{"formula": "hexagonal MgTe(10-10) on a monoclinic As2Se3(010) substrate, fit 2", "xc": "ML-r²SCAN+rVV10 with HSE06 band edges", "VBO (MgTe − As2Se3) [eV]": -0.05}
{"formula": "orthorhombic TaZn2N3", "sg": "Imm2", "xc": "ML-DFT-HSE06", "predicted bandgap energy [eV]": 3.19}
{"formula": "W3C2", "sg": "Pnma", "xc": "ML-DFT-r2SCAN", "shear modulus μ [GPa]": 198}
{"formula": "orthorhombic PbCa3F2", "sg": "Cmcm", "xc": "ML-DFT-r2SCAN", "formation energy [eV per atom]": -2.44}